According to ML-r²SCAN, Y<sub>2</sub>ScHfP<sub>4</sub> (P2/m, No. 10) has a bulk over shear modulus of 1.42. At the ML-r²SCAN level, Sr<sub>6</sub>Mg<sub>3</sub>Zn<sub>2</sub>Fe<sub>6</sub>Ge<sub>6</sub> (R3m, No. 160) shows a bulk over shear modulus of 1.65. At the ML-r²SCAN+U level, BaMgPdF<sub>6</sub> (P-31c, No. 163) shows a bulk over shear modulus of 3.17. At the ML-r²SCAN level, YZn<sub>3</sub> (Cmcm, No. 63) shows a bulk over shear modulus of 1.89.